Surrogate-model predictions

When C replacing an O atom next to a Se_O substitution in rock-salt MgO is calculated with ML-estimated HSE06, the fixed-charge binding energy for C_O(+1) + Se_O(0) → C_O–Se_O(+1) is 1.29 eV.